Surrogate-model predictions (not calculations).

When the BaTiO3/NaNb0.75Sb0.25O3 interface (substrate: CaZr0.75Ti0.25O3(001)) is calculated with an ML model of a dielectric-dependent hybrid with spin–orbit coupling (remark: this method failed a lab check), the VBO (first layer − the second layer) is 0.45 eV.
When the PbHfO3/Sr0.5Ca0.5HfO3 interface (substrate: SrZr0.5Ti0.5O3(001)) is calculated with an ML model of a dielectric-dependent hybrid with spin–orbit coupling (remark: this method failed a lab check), the VBO (first layer − the second layer) is 1.25 eV.
We ran an ML model of a dielectric-dependent hybrid with spin–orbit coupling on the Sr0.5Pb0.5TiO3/LaScO3 interface (substrate: LaAl0.75Ga0.25O3(001)) (remark: this method failed a lab check) and found that its VBO (first layer − the second layer) is 1.09 eV.
We ran an ML model of a dielectric-dependent hybrid with spin–orbit coupling on the PbHfO3/BaZr0.5Sn0.5O3 interface (substrate: AgNbO3(001)) (remark: this method failed a lab check) and found that its VBO (first layer − the second layer) is 1.30 eV.
When the β-In0.25Ga1.75O3/β-Al0.25In0.25Ga1.5O3 interface (substrate: β-Al0.5Ga1.5O3(001)) is calculated with an ML model of a dielectric-dependent hybrid with spin–orbit coupling (remark: this method failed a lab check), the VBO (first layer − the second layer) is 0.00 eV.
We ran an ML model of a dielectric-dependent hybrid with spin–orbit coupling on the LaAl0.5Sc0.5O3/NaTa0.5Nb0.5O3 interface (substrate: YLuO3(001)) (remark: this method failed a lab check) and found that its VBO (first layer − the second layer) is -0.17 eV.
We ran an ML model of a dielectric-dependent hybrid with spin–orbit coupling on La0.5Y0.5Al0.5Sc0.5O3/Ca0.5Pb0.5Hf0.75Ti0.25O3 on LSAT(001) (remark: this method failed a lab check) and found that its VBO (first layer − the second layer) is -1.36 eV.
We ran an ML model of a dielectric-dependent hybrid with spin–orbit coupling on PbTiO3/LaInO3 on BiAlO3(001) (remark: this method failed a lab check) and found that its VBO (first layer − the second layer) is 0.98 eV.
We ran an ML model of a dielectric-dependent hybrid with spin–orbit coupling on the PbSn0.5Ti0.5O3/LaScO3 interface (substrate: SrZrO3(001)) (remark: this method failed a lab check) and found that its VBO (first layer − the second layer) is 0.78 eV.
When the LaIn0.25Lu0.75O3/KTaO3 interface (substrate: SrZrO3(001)) is calculated with an ML model of a dielectric-dependent hybrid with spin–orbit coupling (remark: this method failed a lab check), the VBO (first layer − the second layer) is 0.15 eV.
When the Ca0.5Pb0.5Sn0.75Ti0.25O3/BaZr0.5Ti0.5O3 interface (substrate: SrZr0.25Sn0.75O3(001)) is calculated with an ML model of a dielectric-dependent hybrid with spin–orbit coupling (remark: this method failed a lab check), the VBO (first layer − the second layer) is 0.90 eV.
When the Sr0.5Pb0.5SnO3/Ba0.5Pb0.5Zr0.5Ge0.5O3 interface (substrate: SrTiO3(001)) is calculated with an ML model of a dielectric-dependent hybrid with spin–orbit coupling (remark: this method failed a lab check), the VBO (first layer − the second layer) is 0.05 eV.